Output of a DFT surrogate (not first-principles results)

Calculations on DyAg3Te3 (R-3) with ML-r²SCAN+rVV10 yield a shear elastic modulus of 17 GPa. Calculations on trigonal Fr₂TiF₆ (P3̄m1, no. 164) with ML-DFT (r2SCAN) yield an electron effective mass of 45 m_e. With ML-DFT (r2SCAN), we obtain for Ti on Cd2SeTe(110) an interfacial energy of -0.4 J m-2. With ML-r²SCAN+rVV10, we obtain for rhombohedral Ba₃NbTe₄S (R3m, no. 160) a ΔEf of -1.6 eV per atom.